ML-r2SCAN+rVV10 predicts that NiAl (110) grown on hexagonal CdSe (11-20) (remark: this method failed a lab check) has a work of separation (WoS) of 1.00 J/m^2.
ML-DFT-r2SCAN gives Bi3CuS5 in C2, No. 5 a predicted E_g of 0.55 eV.
ML-DFT-r2SCAN gives the (11-1) facet of Y11PaTa3MoO28 in P2, No. 3 a valence band maximum below the vacuum level of 3.75 eV.
ML-r2SCAN, from the Fermi surface predicts that Sc6Cd5Al in Cmmm, No. 65 has a mean free-carrier plasma frequency ω_pl of 3.33 eV.
ML-r2SCAN+rVV10 with HSE06 band edges predicts that the Ti3AlN (110)/CaBr2 (010) interface (remark: this method failed a lab check) has an n-SBH of 1.66 eV.
ML-r2SCAN+rVV10 with HSE06 band edges gives monolayer WSSe (S side down) on Cu(100) (remark: this method failed a lab check) an n-SBH of 0.50 eV.
ML-HSEsol predicts that Al2GeTe in P-4m2 has a predicted E_g of 1.05 eV.
ML-r2SCAN+rVV10 predicts that ZrSbSe glass (atomic ratio Zr:Sb:Se = 13:29:58) (remark: a learned potential made the glass) has an energy of formation of -0.50 eV atom⁻¹.